Machine-learning estimates, not calculations

ML-HSE06 predicts that a complex of C in place of one Hf atom and an In_Hf substitution in monoclinic HfO2 (space group P21/c) (remark: shallow levels aren't counted) has a +2/+1 ionization level above the VBM of 0.5 eV.
surrogate HSE06 gives Ag substituting for C with the C_i defect as its nearest neighbour in 4H-SiC a binding energy with pair and constituents neutral of 3.33 eV.
ML-predicted HSE06 predicts that Cd replacing an Al atom next to a Mo_Al substitution in θ-Al2O3 (space group C2/m) has an energy lowering upon pairing, Cd_Al(-1) + Mo_Al(0) → Cd_Al–Mo_Al(-1) of 0.13 eV.